Surrogate-model predictions

compound & method & remark & ideal work of separation (W$_{sep}$) [J m-2] \\
\hline
orthorhombic Ag$_3$Sn(100)/trigonal TiS$_2$(0001) interface & ML-predicted r2SCAN+rVV10 & this method failed a lab check: work of separation & 0.79 \\
3C-Ag(110)/tetragonal AlInP$_2$(001) [zincblende (100)] interface & ML-predicted r2SCAN+rVV10 & this method failed a lab check: work of separation & 1.42 \\
cubic Ge(111)/A-Nd$_2$O$_3$(0001) interface & ML-predicted r2SCAN+rVV10 & - & 0.72 \\
rhombohedral Ti$_8$C$_5$(01$\bar{1}$5)/hexagonal MgB$_2$(10$\bar{1}$0) interface & ML-predicted r2SCAN+rVV10 & - & 5.03 \\
hexagonal Pd$_2$Ge(10$\bar{1}$0)/hexagonal Hf(10$\bar{1}$0) interface & ML-predicted r2SCAN+rVV10 & - & 4.2 \\
Pnma YScO3(001) on P31c Si3N4(10-10) & ML-predicted r2SCAN+rVV10 & - & 3.08 \\
hexagonal NbB$_2$(10$\bar{1}$1)/rutile-type RuO$_2$(100) interface & ML-predicted r2SCAN+rVV10 & - & 3.2 \\
Pnma CoB(110) on R-3m LiPb(01-12) & ML-predicted r2SCAN+rVV10 & - & 2.1 \\
hexagonal Zn(0001)/cubic TiW(110) [bcc (110)] interface & ML-predicted r2SCAN+rVV10 & - & 3.02 \\
P-3m1 HfTe2(0001) on R-3m Sr3P2O8(0001) & ML-predicted r2SCAN+rVV10 & this method failed a lab check: work of separation & 0.29 \\
hexagonal YCu$_5$(0001)/layered hexagonal MgMoN$_2$(0001) interface & ML-predicted r2SCAN+rVV10 & this method failed a lab check: work of separation & 2.06 \\
Cmcm Pd3Te2(110) on I4/mmm TiH2(101) & ML-predicted r2SCAN+rVV10 & - & 1.69 \\